Estimates, from a fitted model

# ML-estimated bandgap [electron-volts]; ML-estimated static dielectric constant; ML-estimated highest phonon frequency [meV]; ML-estimated enthalpy of formation from the elements [eV/atom]
C24H66N6Se2.1O0.9Bi3I17: 1.46, 5.5, 390, -0.13
Br6Cs2Hf (space group Fm-3m, no. 225): 4.22, 7.3, 27, -1.98
VHfN3: 1.39, 24.0, 110, -1.21
CsTeI3: 1.40, 10.5, 21, -0.81
Li2SiSe3: 3.17, 7.5, 61, -1.03
Cu0.92Ba0.08WO4: 2.37, 14.8, 120, -1.85
La2(GeN2)3: 3.14, 17.5, 110, -0.83
Ni0.75Cu0.25F2: 4.38, 4.88, 70, -2.20